Machine-learning estimates, not calculations

Task: estimate the ML-predicted HSE06 result for an interstitial Mn atom in the first coordination shell of one Ti atom in place of a host Hf atom in monoclinic HfO2 (remark: shallow levels aren't counted).
Answer: transition level above valence band (-2/-3) 5.53 eV